All values below are estimates from a machine-learned model of what the named method would give, not calculations or measurements. Some random noise has been added.

With ML-r2SCAN+rVV10, the work of separation (relaxed, with the impurity staying on whichever surface gives the lower energy) for an interface holding Cr at 1.17 monolayer coverage between Sb(0001) and B-ended aluminium diboride-type ScB2(11-21) (remark: this method has passed no lab check, and failed one on pairs that react) is 2.0 J/m².
In the case of an overlayer of Cu(001) on ZrO2(-111) (baddeleyite structure) with H impurities at 5.6e14 cm⁻² at the buried interface (remark: this method failed a lab check: a work of adhesion's change between two substrates), the work of separation from ML-r2SCAN+rVV10 is about 1.0 J/m².
The ML-r2SCAN result for the work of separation (relaxed, with the impurity staying on whichever surface gives the lower energy) of the Rh(111)/LiNbO3(11-20) (lithium niobate structure) interface with 1/3 ML of B (remark: not checked against measurements) is 1.3 J/m2.
Based on ML-r2SCAN, the impurity-modified work of separation for a layer of K(110) on a substrate of MgO(110) (rock salt structure) with 1.2e15 Cl atoms per square centimetre sandwiched between them (remark: not checked against measurements) is estimated at 0.1 J/m2.
Method: ML-r2SCAN; property: relaxed film-substrate work of separation; structure: the In(101)/fluorite-type CeO2(111) interface after the addition of 5.6 atoms/nm² of P (remark: not checked against measurements); value: 0.8 J/m².
Q: What is the ML-r2SCAN work of separation after relaxation for Pt(001) on La2SiO5(100) (X1 oxyorthosilicate structure) with Cl at 9.5 atoms per nm² where the two meet (remark: not checked against measurements)? A: 0.6 J/m2.
With the ML-r2SCAN functional, the work of separation (relaxed separated slabs minus the joined interface, per unit area, with the impurity on its preferred side) for the Sn(100)-on-matlockite-type LaOBr(001) interface carrying 3.9 atoms of N per square nanometre (remark: not checked against measurements) works out to 0.13 J/m2.
Modelling an overlayer of Zn(0001) on NbB(111) (CrB structure) with C at a dose of 7.3e14 cm^-2 at the buried interface (remark: this method has passed no lab check, and failed one on pairs that react) with ML-r2SCAN+rVV10, one finds that the work of adhesion (energy per area to part the interface into relaxed surfaces, leaving the impurity where the energy is lower) is 1.2 J/m2.
Method: ML-r2SCAN+rVV10; property: work of adhesion (energy per area to part the interface into relaxed surfaces, leaving the impurity where the energy is lower); structure: the Au(111)/B-ended TiB2(0001) (aluminium diboride structure) stack with 7.2e14 Mg atoms per square centimetre between the layers (remark: this method has passed no lab check, and failed one on pairs that react); value: 2.9 J/m².
If you need the relaxed separation work for W(110) on ζ-Fe2N-type V2C(111) with H at a coverage of 1/4 ML where the two meet (remark: not checked against measurements), ML-r2SCAN gives about 3.68 J/m².
For a system consisting of the interface between Nb(110) and HfSiO4(101) (zircon structure) containing H impurities at 1.3e15 cm⁻² (remark: not checked against measurements), the ML-r2SCAN relaxed film-substrate work of separation is 0.9 J/m².
The short answer is that the ML-r2SCAN+rVV10 work of separation (relaxed separated slabs minus the joined interface, per unit area, with the impurity on its preferred side) for K(110) on Si-ended La2SiO5(010) (X1 oxyorthosilicate structure) with an amount of Cl equivalent to 1.67 ML where the two meet (remark: this method failed a lab check: a work of adhesion's change between two substrates) is 0.69 J/m².
